These calculated values have been blurred a little, so none is exact.

The value we adopt for the approximate HSE06 + SOC conduction-band edge of GaAs<sub>0.25</sub>Sb<sub>0.75</sub> above that of Al<sub>0.75</sub>Ga<sub>0.25</sub>Sb of Al0.75Ga0.25Sb/GaAs0.25Sb0.75 on InAs0.625P0.375(001) is about -0.27 eV.
As for the Al<sub>0.25</sub>In<sub>0.75</sub>As–AlSb heterointerface, (001) orientation, at the in-plane lattice constant of GaSb, the conduction-band edge of AlSb above that of In<sub>0.75</sub>Al<sub>0.25</sub>As with approximate HSE06 + SOC comes out at about 1.22 eV.
Approximate dielectric-dependent hybrid + SOC predicts the conduction-band edge of SrHf<sub>0.5</sub>Ti<sub>0.5</sub>O<sub>3</sub> above that of Ba<sub>0.5</sub>Ca<sub>0.5</sub>GeO<sub>3</sub> for Ba0.5Ca0.5GeO3/SrHf0.5Ti0.5O3 on SrTiO3(001) (remark: this method failed a lab check: barrier for electrons) to be 2.53 eV.
We report the approximate HSE06 + SOC conduction-band edge of In<sub>0.1875</sub>Al<sub>0.8125</sub>P above that of AlAs<sub>0.75</sub>P<sub>0.25</sub> for AlAs0.75P0.25/In0.1875Al0.8125P on AlAs0.75P0.25(001) as about -0.40 eV.
The approximate HSE06 + SOC conduction-band edge of GaN above that of In<sub>0.0625</sub>Al<sub>0.9375</sub>N for the Al<sub>0.9375</sub>In<sub>0.0625</sub>N–GaN heterointerface, (0001) orientation, at the in-plane lattice constant of AlN is about -0.98 eV.
Our approximate HSE06 + SOC estimate of the conduction-band edge of Al<sub>0.375</sub>Ga<sub>0.625</sub>As<sub>0.9375</sub>Sb<sub>0.0625</sub> above that of In<sub>0.1875</sub>Ga<sub>0.8125</sub>As for the Ga<sub>0.8125</sub>In<sub>0.1875</sub>As–Al<sub>0.375</sub>Ga<sub>0.625</sub>As<sub>0.9375</sub>Sb<sub>0.0625</sub> heterointerface, (001) orientation, at the in-plane lattice constant of GaAs is about 0.6 eV.
The conduction-band edge of In<sub>0.5625</sub>Ga<sub>0.4375</sub>As above that of InAs<sub>0.3125</sub>P<sub>0.6875</sub> that approximate HSE06 + SOC assigns to InAs0.3125P0.6875/In0.5625Ga0.4375As on InP(001) is about -0.2 eV.
For the conduction-band edge of AlAs above that of In<sub>0.1875</sub>Al<sub>0.5</sub>Ga<sub>0.3125</sub>P of the In<sub>0.1875</sub>Al<sub>0.5</sub>Ga<sub>0.3125</sub>P–AlAs heterointerface, (110) orientation, at the in-plane lattice constant of GaAs, approximate HSE06 + SOC yields 0.05 eV.
For the InSb<sub>0.8125</sub>As<sub>0.1875</sub>–Ga<sub>0.1875</sub>In<sub>0.8125</sub>Sb heterointerface, (001) orientation, at the in-plane lattice constant of InSb (remark: a layer has next to no gap), the conduction-band edge of In<sub>0.8125</sub>Ga<sub>0.1875</sub>Sb above that of InAs<sub>0.1875</sub>Sb<sub>0.8125</sub> at the approximate HSE06 + SOC level of theory is about -0.01 eV.
The conduction-band edge of In<sub>0.125</sub>Ga<sub>0.875</sub>Sb above that of AlSb that approximate HSE06 + SOC assigns to the AlSb–Ga<sub>0.875</sub>In<sub>0.125</sub>Sb heterointerface, (001) orientation, at the in-plane lattice constant of In<sub>0.125</sub>Ga<sub>0.875</sub>Sb is -0.7 eV.
Approximate HSE06 + SOC predicts the conduction-band edge of InAs<sub>0.75</sub>Sb<sub>0.25</sub> above that of InAs<sub>0.4375</sub>Sb<sub>0.5625</sub> for InAs0.4375Sb0.5625/InAs0.75Sb0.25 on InP0.375Sb0.625(110) (remark: a layer has next to no gap) to be -0.23 eV.
In the approximate HSE06 + SOC description of the Al<sub>0.375</sub>In<sub>0.625</sub>As–AlSb<sub>0.5</sub>As<sub>0.5</sub> heterointerface, (001) orientation, at the in-plane lattice constant of InP, the conduction-band edge of AlAs<sub>0.5</sub>Sb<sub>0.5</sub> above that of In<sub>0.625</sub>Al<sub>0.375</sub>As is 0.34 eV.
[approximate dielectric-dependent hybrid + SOC] The conduction-band edge of Ba<sub>0.5</sub>Sr<sub>0.5</sub>TiO<sub>3</sub> above that of La<sub>0.5</sub>Bi<sub>0.5</sub>ScO<sub>3</sub> for the Bi<sub>0.5</sub>La<sub>0.5</sub>ScO<sub>3</sub>–Sr<sub>0.5</sub>Ba<sub>0.5</sub>TiO<sub>3</sub> heterointerface, (001) orientation, at the in-plane lattice constant of Ba<sub>0.5</sub>Sr<sub>0.5</sub>TiO<sub>3</sub> (remark: this method failed a lab check: barrier for electrons) is about -1.27 eV.
